Source of all values: a machine-learned model estimating the named method's output, not calculations or measurements. Some random noise has been added.

The ML-predicted r2SCAN result for the interfacial work of separation of rock salt-type HfC(110) coated with Al(001), with C at a dose of 8.8e14 cm^-2 at the boundary (remark: not checked against measurements) is about 1.9 J/m2.
Going by ML-predicted r2SCAN+rVV10, the work of adhesion (energy per area to part the interface into relaxed surfaces, leaving the impurity where the energy is lower) for RuAl(110)/YAlO3(100) (orthorhombic perovskite structure) with Cl at 9.2 atoms per nm² between film and substrate (remark: this method failed a lab check: a work of adhesion's change between two substrates) should be 0.3 J/m2.
Checked the ML-predicted r2SCAN relaxed separation work for the Al(111)-on-B-ended aluminium diboride-type TaB2(0001) interface carrying S impurities at 1.7e14 cm⁻² (remark: not checked against measurements) and got 0.9 J/m².
With the ML-predicted r2SCAN+rVV10 functional, the relaxed work of separation (cost per unit area of detaching the film, with the impurity on the more favourable face) for Co(0001) on AlN(10-10) (wurtzite structure) with H at 0.54 monolayer coverage where the two meet (remark: this method failed its lab check) works out to 1.4 J/m².
In the ML-predicted r2SCAN+rVV10 description of the Pb(111)/MgO(110) (rock salt structure) boundary decorated with C at a coverage of 0.93 ML (remark: this method failed a lab check: a work of adhesion's change between two substrates), the relaxed work of adhesion is 1.0 J/m².
For the Ag(111)/Al-ended 211 MAX-type Ti2AlC(0001) interface with a sheet density of 9.3e14 C atoms per cm² (remark: this method has passed no lab check, and failed one on pairs that react), the ML-predicted r2SCAN+rVV10 separation energy per unit area (after relaxation, impurity kept on the side that minimizes the energy) is 1.1 J/m².
The interfacial work of separation (both surfaces relaxed, impurity retained by the one that binds it more strongly) for delafossite-type PtCoO2(01-12) coated with Ir(111), with N impurities at 7.2e14 cm⁻² at the boundary (remark: not checked against measurements), according to ML-predicted r2SCAN, is 0.8 J/m².
Checked the ML-predicted r2SCAN relaxed work of separation for Al(111) on Zr-ended aluminium diboride-type ZrB2(0001) with 13.2 atoms/nm² of S trapped beneath the film (remark: not checked against measurements) and got about 1.5 J/m2.
With ML-predicted r2SCAN, the relaxed work of separation (impurity left on the energetically preferred surface) for Ag(111) deposited over 9.9 F atoms per square nanometre on SrO-ended SrTiO3(001) (cubic perovskite structure) (remark: not checked against measurements) is 1.3 J/m².
Here the impurity-modified work of separation for the Cu(001)/N-ended tungsten carbide-type TaN(0001) interface with 1.9 atoms of H per square nanometre (remark: not checked against measurements) is given by ML-predicted r2SCAN as about 1.8 J/m2.
The ML-predicted r2SCAN+rVV10 functional places the interfacial work of separation for an interface holding H at 9.0 atoms per nm² between Rh(111) and monoclinic tungsten trioxide-type WO3(010) (remark: this method failed a lab check: a work of adhesion's change between two substrates) at 0.59 J/m2.
The short answer is that the ML-predicted r2SCAN relaxed work of separation (cost per unit area of detaching the film, with the impurity on the more favourable face) for Y(0001)/MgO(001) (rock salt structure) with 5.1 F atoms per square nanometre between film and substrate (remark: not checked against measurements) is 0.49 J/m².
When NiAl(110) on MgF2(100) (rutile structure) with a sheet density of 7.9e14 Si atoms per cm² where the two meet (remark: not checked against measurements) is treated with ML-predicted r2SCAN, the interfacial work of separation is about 0.23 J/m2.
For reference, the ML-predicted r2SCAN work of separation (relaxed, with the impurity staying on whichever surface gives the lower energy) for the Re(0001)/rutile-type TiO2(101) stack with an amount of Mn equivalent to 0.40 ML between the layers (remark: not checked against measurements) is 1.7 J/m2.
With ML-predicted r2SCAN+rVV10, the interfacial work of separation (both surfaces relaxed, impurity retained by the one that binds it more strongly) for Pd(111) bonded to tungsten carbide-type MoC(10-10) with 3/4 ML of O in between (remark: this method has passed no lab check, and failed one on pairs that react) is 1.46 J/m2.
